ZrSiO4 (space group I41/a), Cl_O center by ML-HSE06 (remark: further charges may be stable) -> (+/0) thermodynamic transition level above the valence band edge 5.1 eV
barium protactinium oxide Ba5Pa4O15 (space group P-3m1), (0001) slab, from the bulk band edges by ML-HSE06 -> IP 5.0 eV
amorphous Ge22Ga17Te40Se21 by ML-HSE06 (remark: a learned potential made the glass) -> estimated E_gap (excl. tail states) 1.6 eV
magnesium beryllium oxide Mg2BeO3 (space group Pm), (100) slab by ML-r2SCAN -> IP 5.8 eV
(001) CaZrHf8C3N7 surface (space group P2/m) by ML-RPBE -> Ead of N using RPBE 0.9 eV
GaAs0.625P0.375/GaAs on AlP0.8125Sb0.1875(001) by ML-HSE06 + spin-orbit coupling (remark: this method failed a lab check) -> CBO (GaAs relative to GaAs0.625P0.375) -0.2 eV
(201) intermetallic ErTaRh6 surface (space group P4/mmm) by ML-r2SCAN -> work function Φ 4.2 eV
RbSn3As3 (space group Pbam) by ML-r2SCAN -> κL (avg., isotopically pure, 300 K, r2SCAN-BTE) 1.4 W/mK
MgAlIn2Ga2Ni3Ir3 (space group Amm2) by ML-r2SCAN -> elastic shear modulus 70 GPa
yttrium ruthenium gallium antimonide YRuGaSb3 (space group R3m) by ML-r2SCAN+rVV10 -> estimated band-gap energy 0.0 eV
CaB2O4 (space group Pccn) by ML-r2SCAN0 -> electronic dielectric constant 2.6
iron aluminum oxide FeAlO3 (space group C2/m), (22-1) slab by ML-r2SCAN+U+rVV10 -> IP 6.5 eV
cesium chromium vanadium sulfide Cs2CrVS5 (space group Cm) by ML-r2SCAN -> elastic shear modulus 12 GPa
lead telluride PbTe (space group Fm-3m), Nb_Pb center by ML-HSE06 (remark: further charges may be stable) -> (+/0) thermodynamic transition level above the valence band edge 0.7 eV
crystalline Tc3Zr/a-Al2O3 stack by ML-r2SCAN (remark: a learned potential made the glass) -> unrelaxed W_sep 3.1 J m-2
IrPo2 (space group P63/mcm) by ML-r2SCAN+rVV10 -> elastic shear modulus 26 GPa